Estimated by a model fitted to DFT

ML-r2SCAN+rVV10 predicts that rock-salt NdS(100) on an orthorhombic Nb$_2$C(011) substrate has a work of separation W$_{sep}$ of 1.7 J m⁻².
ML-r2SCAN+rVV10 predicts that trigonal Sm$_2$O$_2$S(01$\bar{1}$1) on a rhombohedral RbErS$_2$(10$\bar{1}$1) substrate has a work of separation W$_{sep}$ of 0.8 J m⁻².
ML-r2SCAN+rVV10 gives I41/amd CaCrO4(101) on F-43m InAs(110) a work of separation W$_{sep}$ of 0.4 J m⁻².
ML-r2SCAN+rVV10 predicts that I41md NbAs(001) on Pnma HfSi(210) has a work of separation W$_{sep}$ of 3.6 J m⁻².
ML-r2SCAN+rVV10 predicts that cubic TiW(100) [bcc (100)] on a hexagonal BaAg$_5$(10$\bar{1}$0) substrate has a work of separation W$_{sep}$ of 2.7 J m⁻².
ML-r2SCAN+rVV10 gives hexagonal Nb$_2$GaC(0001) on a monoclinic Nb$_6$C$_5$(11$\bar{1}$) substrate a work of separation W$_{sep}$ of 4.2 J m⁻².
ML-r2SCAN+rVV10 predicts that P63/mmc SrAgP(10-12) on Pnma PbCl2(001) has a work of separation W$_{sep}$ of 0.9 J m⁻².
ML-r2SCAN+rVV10 gives tetragonal TiAl$_3$(001) on a tetragonal Sr$_2$ZnN$_2$(110) substrate (remark: this method failed a lab check: work of separation) a work of separation W$_{sep}$ of 2 J m⁻².